Surrogate-model predictions

compound & symmetry & case & method & result \\
\hline
ceria (CeO₂) & Fm3̄m & Sn-Co pair (Sn_Ce–Coᵢ) & surrogate HSE & pair binding energy ((Sn_Ce-Coᵢ)[-1] from Sn_Ce[-1] + Coᵢ[0], isolated defects minus complex) 0.81 eV \\
monoclinic HfO2 & P21/c & Al on Hf's site next to interstitial Be & ML-HSE & pair binding energy ((Al_Hf-Beᵢ)[+2] from Al_Hf[0] + Beᵢ[+2], isolated defects minus complex) 0.79 eV \\